These calculated values have been blurred a little, so none is exact

Calculations on a complex of a vacant Zr site and an interstitial H atom at nearest-neighbour separation in HfZrO4 (space group Pc) (an ordered alloy) with approximate HSE06 (remark: the host may rearrange around v_Zr–H_i(+1); v_Zr(0) can rearrange into a lower defect; the host may rearrange around v_Zr(0); v_Zr can rearrange into a lower defect) yield a fixed-charge binding energy for v_Zr(0) + H_i(+1) → v_Zr–H_i(+1) of 1.15 eV.
With approximate HSE06, we obtain for a complex of a phosphorus atom occupying a nitrogen site and a missing nitrogen atom in wurtzite GaN (space group P63mc) an energy of the 0/-1 transition above the valence band top of 2.83 eV.
Calculations on a nearest-neighbor pair of a P atom occupying a C site and Cl on the C site in 4H-SiC with approximate HSE06 yield a transition level above valence band (+3/+2) of 1.51 eV.
With approximate HSE06, we obtain for Sn on In's site next to a vacancy of In in zinc-blende InP (remark: Sn_In–v_In(+1) can rearrange into a lower defect; Sn_In–v_In(0) can rearrange into a lower defect; Sn_In–v_In can rearrange into a lower defect) a distance of the +1/0 level below the conduction band of 0.82 eV.
Calculations on a niobium atom occupying a hafnium site paired with strontium on the hafnium site in monoclinic HfO2 with approximate HSE06 yield a binding energy (positive if they attract) (Nb_Hf(0) + Sr_Hf(-2) → Nb_Hf–Sr_Hf(-2)) of 0.62 eV.
Calculations on an empty Al lattice site paired with Hf occupying one Al site at nearest-neighbour distance in rhombohedral LaAlO3 with approximate HSE06 (remark: the host may rearrange around Hf_Al–v_Al(+2); the host may rearrange around v_Al(+2); a lower state of v_Al(+2) may be missing) yield a binding energy (positive if they attract) (Fermi level at the valence band's top) of -0.66 eV.
Calculations on N substituting for O next to N in place of one O atom in wurtzite ZnO (space group P63mc) with approximate HSE06 yield a binding energy of the neutral pair of 0.15 eV.
With approximate HSE06, we obtain for the Hf_Ga-Zn_Ga complex in β-Ga2O3 a thermodynamic charge transition level (+1/0) from the valence band of -0.06 eV.
Calculations on the Si monovacancy directly beside P on the Si sublattice in α-quartz SiO2 with approximate HSE06 (remark: P_Si–v_Si(+1) may not be converged) yield a transition level above valence band (+1/0) of 2.15 eV.
Calculations on the Si_In-V_As complex in CuAu-I ordered InGaAs2 (space group P-4m2) (an ordered alloy) with approximate HSE06 yield a binding energy associated with Si_In(+1) + v_As(+1) → Si_In–v_As(+2) of -0.68 eV.
Calculations on Ge on Zr's site next to a vacancy of O in m-ZrO2 with approximate HSE06 yield a position of the 0/-1 level above the VBM of 4.13 eV.
With approximate HSE06, we obtain for P at a C site next to S in place of one C atom in cubic diamond (C) a pair binding energy at total charge +1 of 0.2 eV.
Calculations on zinc in place of one silicon atom paired with a chromium interstitial in diamond cubic Si (space group Fd-3m) with approximate HSE06 yield a complex binding energy with E_F at the valence band's top of 1.52 eV.
Calculations on substitutional gallium on the arsenic sublattice paired with nitrogen at an arsenic site in zinc-blende GaAs (space group F-43m) with approximate HSE06 (remark: at or just beyond a band edge in HSE06) yield a position of the +2/+1 level above the VBM of -0.06 eV.
Calculations on the O_N-O_N complex in w-AlN with approximate HSE06 yield a binding energy for all-neutral constituents of 1.51 eV.
Calculations on a V_Al vacancy next to an extra, interstitial H atom in θ-Al2O3 with approximate HSE06 yield a transition level above valence band (-1/-2) of 1.45 eV.